# Properties predicted by machine learning for real and hypothetical materials

| compound | functional | remark | electron barrier from the first layer into the second [eV] |
|---|---|---|---|
| GaAs/Al0.3125Ga0.6875As0.625Sb0.375 heterojunction (substrate: AlAs0.75P0.25(001)) | ML-HSE06 with spin–orbit coupling | this method failed a lab check | 0.24 |
| InP/Al0.6875Ga0.3125As heterojunction (substrate: InP(001)) | ML-HSE06 with spin–orbit coupling | this method failed a lab check | 0.42 |
| InAs/GaAs0.4375P0.4375Sb0.125 heterojunction (substrate: GaSb(001)) | ML-HSE06 with spin–orbit coupling | this method failed a lab check | 0.35 |
| GaAs0.5Sb0.5/AlAs0.625Sb0.375 heterojunction (substrate: GaAs(110)) | ML-HSE06 with spin–orbit coupling | this method failed a lab check | -0.18 |
| Zn0.6875Mg0.3125Se/Hg0.1875Mg0.8125S heterojunction (substrate: In0.75Ga0.25P(110)) | ML-HSE06 with spin–orbit coupling | this method failed a lab check | -0.22 |
| In0.75Ga0.25P/In0.1875Al0.75Ga0.0625As heterojunction (substrate: InP(001)) | ML-HSE06 with spin–orbit coupling | this method failed a lab check | 0.44 |
| Zn0.4375Cd0.5625Se/In0.375Al0.625As0.75P0.25 heterojunction (substrate: Zn0.125Cd0.875Se(001)) | ML-HSE06 with spin–orbit coupling | this method failed a lab check | 0.57 |
| In0.5Al0.5As/Zn0.5625Cd0.3125Mg0.125S0.3125Se0.4375Te0.25 heterojunction (substrate: In0.3125Ga0.6875Sb(110)) | ML-HSE06 with spin–orbit coupling | this method failed a lab check | 0.10 |
| In0.9375Ga0.0625As0.9375Sb0.0625/Al0.125Ga0.875Sb on InAs(001) | ML-HSE06 with spin–orbit coupling | this method failed a lab check | 1.00 |
| InAs0.375P0.625/GaSb on GaSb(001) | ML-HSE06 with spin–orbit coupling | this method failed a lab check | 0.60 |
| Al0.625Ga0.375N/In0.125Ga0.875N heterojunction (substrate: ZnO(0001)) | ML-HSE06 with spin–orbit coupling | this method failed a lab check | -1.02 |
| Si0.3125Ge0.6875/Si0.625Ge0.375 on Si0.75Ge0.25(001) | ML-HSE06 with spin–orbit coupling | this method failed a lab check | -0.12 |
| In0.5Al0.5As0.4375Sb0.5625/MgTe on AlAs0.25Sb0.75(110) | ML-HSE06 with spin–orbit coupling | this method failed a lab check | 0.61 |
| Al0.5625Ga0.4375As/In0.3125Ga0.6875As on GaSb(001) | ML-HSE06 with spin–orbit coupling | this method failed a lab check | -0.63 |
| Si0.5625Ge0.4375/Si0.96875In0.03125 heterojunction (substrate: Ge(110)) | ML-HSE06 with spin–orbit coupling | this method failed a lab check | -0.24 |
| AlAs0.25Sb0.75/In0.6875Al0.3125As0.875Sb0.125 heterojunction (substrate: InAs(001)) | ML-HSE06 with spin–orbit coupling | this method failed a lab check | -0.86 |